Approximate values from a learned model for real and hypothetical materials:

Calculations on tetragonal Ta<sub>2</sub>SbHg [P4/nmm] with ML-PBEsol yield a modulus of rigidity of 24.1 GPa.
Calculations on tetragonal CuBe<sub>2</sub>AlSe<sub>4</sub> [I-4] with ML-r²SCAN yield a modulus of rigidity of 42.8 GPa.
Calculations on tetragonal NaLiMn<sub>2</sub>Cl<sub>6</sub> [I4<sub>1</sub>/acd] with ML-r2SCAN+U+rVV10 yield a modulus of rigidity of 14.8 GPa.
With ML-r²SCAN, we obtain for cubic Ir<sub>2</sub>Rh<sub>6</sub>BeSi<sub>3</sub> [F-43m] a modulus of rigidity of 108 GPa.